Neural-network predictions for known or invented materials (not calculations).

When Ni18Sb3Te4S2 in I4mm is calculated with ML-r²SCAN, the predicted band gap E_g is 0.00 eV.
We ran ML-r²SCAN+rVV10 on Rb4Ge5S12 in R-3 and found that its predicted band gap E_g is 2.62 eV.